Machine-learning estimates, not calculations

hexagonal ZrTe (10-11) on orthorhombic PtGe (101) was studied in ML-predicted r2SCAN+rVV10, where its work of separation equals 2.59 J/m².
cubic ErAs (100) on orthorhombic Sr3Sn2O7 (100) was studied in ML-predicted r2SCAN+rVV10 (remark: this method failed a lab check: work of separation), where its work of separation equals 1.38 J/m².
Os (0001)/Al-terminated AlB2 (0001) was studied in ML-predicted r2SCAN+rVV10 (remark: this method has passed no lab check, and failed one on pairs that react), where its work of separation equals 4.27 J/m².
Within ML-predicted r2SCAN+rVV10, cubic LaSe (100) on cubic LiTl (100) is found to have a work of separation of 0.95 J/m².
Within ML-predicted r2SCAN+rVV10, hexagonal Cd (10-10) on cubic Fe3Al (110) is found to have a work of separation of 2.15 J/m².
cubic FeNi3 (100) on tetragonal CuInS2 (103) was studied in ML-predicted r2SCAN+rVV10 (remark: this method failed a lab check: work of separation), where its work of separation equals 2.68 J/m².
cubic TaIr3 (100) on cubic LuRh2 (111) was studied in ML-predicted r2SCAN+rVV10, where its work of separation equals 5.3 J/m².
RuAl (110)/OsB2 (210) was studied in ML-predicted r2SCAN+rVV10 (remark: this method has passed no lab check, and failed one on pairs that react), where its work of separation equals 3.79 J/m².
tetragonal Ta2B (001) on cubic NaBr (100) was studied in ML-predicted r2SCAN+rVV10 (remark: this method failed a lab check: work of separation), where its work of separation equals 0.49 J/m².
cubic Co (111) on trigonal Ti2O (0001) was studied in ML-predicted r2SCAN+rVV10, where its work of separation equals 5.47 J/m².
Within ML-predicted r2SCAN+rVV10, cubic Co2FeSi (100) on cubic GaAs (110) (remark: this method failed a lab check: work of separation) is found to have a work of separation of 2.11 J/m².
Within ML-predicted r2SCAN+rVV10, trigonal Ta2N (0001) on cubic InSb (111)A (remark: this method failed a lab check: work of separation) is found to have a work of separation of 2.95 J/m².